amorphous Si60B27P13 oxide by ML-r2SCAN+rVV10 (remark: a learned potential made the glass) -> material density 2.2 g/cm^3
Ca4GeHf2O15Sb2 (P-1) by ML-r²SCAN -> predicted energy band gap 4.1 eV
EuKPSe4 (P21/m) by ML-HSE06 + spin-orbit coupling -> electron effective mass 0.7 m₀
BLaO3 (Ama2) by ML-r²SCAN (remark: without LO-TO splitting) -> top zone-centre optical mode 1310 1/cm
NZn3Zr3 (Fd-3m) by ML-r2SCAN+rVV10 -> compression modulus 144 GPa
Cu2ZnGeSe2S2 (Pmn21), Br on S's site by ML-r2SCAN with HSE06 band edges (remark: further charges may be stable) -> (0/-1) acceptor level above the valence band 1.1 eV
largely disordered Ca3Mo on a HfO2 substrate by ML-r²SCAN (remark: a learned potential made the glass) -> work of separation with slabs frozen at the interface geometry 3.4 J/m^2
HfMgN2 (I41/amd), Mg-site Cu by ML-DD-RSH-CAM (remark: further charges may be stable) -> (0/-1) acceptor level above the valence band 1.3 eV
ErKO2 (R-3m), Er-site Fe by ML-HSE (remark: further charges may be stable; 4f levels left out) -> (0/-1) acceptor level above the valence band 3.1 eV
BaNa3O6 (C2/m), (010) surface plane by ML-r²SCAN -> WF 4.0 eV
glassy silicon strontium lanthanum oxide (Si0.52Sr0.3La0.18O1.61) by ML-r²SCAN (remark: a learned potential made the glass) -> energy of formation (E_form) -3.2 eV per atom
Au2BaPd2Si4 (Cmc21) by ML-r²SCAN -> unscreened plasma frequency 3.4 eV